## orthorhombic CdSbO2Cl (space group #62), As_Sb, in the growth that favours it most
ML-r²SCAN with HSE06 band edges results
remark: further charges may be stable
defect formation energy at the valence band maximum (q = 0): 0.5 eV